Machine-learning estimates for real and hypothetical materials (not first-principles results).

Y3PO3 (C2/m) by ML-DFT (r2SCAN) -> highest polar longitudinal frequency 617 cm-1
F1 O16 Sc7 Sr6 (I-42d, No. 122) by ML-DFT (r2SCAN) -> electron density of states mass 1.07 m_e
Ag1 La3 Mg2 (P4/mmm, No. 123), neutral missing La atom, La-rich regime by ML-DFT (r2SCAN) -> change of net moment 0.01 μB
nickel ultraphosphate (P2₁/c, No. 14) by ML-r2SCAN+U shifted to the HSE06 gap -> onset of direct absorption at 10 per μm 7.91 eV